| Compound | Symmetry | Case | Functional | Migration barrier [eV] |
|---|---|---|---|---|
| CaIn2ZrO6 | R3 | Ca migration by the vacancy mechanism, charge: 2, path: the easiest | ML-HSE06 on a learned potential's paths | 2.13 |
| trigonal CdOsK2H6 | P-3m1 | Cd diffusing interstitially, ion charge: 1, path: the easiest | ML-HSE06 on a learned potential's paths | 0.43 |
| rhombohedral ScYTe3 | R3c | Te diffusing interstitially, path: the easiest | ML-r²SCAN on a learned potential's paths | 0.25 |
| Fe2Mn2O7 | P-1 | Fe migration by the vacancy mechanism, charge: 1, path: the easiest | ML-r²SCAN on a learned potential's paths | 1.51 |